ML-r²SCAN+rVV10 with HSE06 band edges predicts that an interstitial hydrogen atom in MgHg₃Te₄ (P4̄3m) (remark: further charges may be stable) has a transition level above valence band (+1/0) of 0.76 eV.
ML-HSE06 hybrid DFT predicts that selenium on the manganese site in MnSe (F4̄3m) (remark: further charges may be stable) has a transition level above valence band (+1/0) of 0.72 eV.
ML-DD-RSH-CAM predicts that a chlorine vacancy defect in NaBaScCl₆ (P3̄1c) (remark: further charges may be stable) has a transition level above valence band (+1/0) of 5.99 eV.
ML-HSE06 hybrid DFT predicts that interstitial H in PdF4 (Fdd2) (remark: further charges may be stable) has a transition level above valence band (+1/0) of 1.18 eV.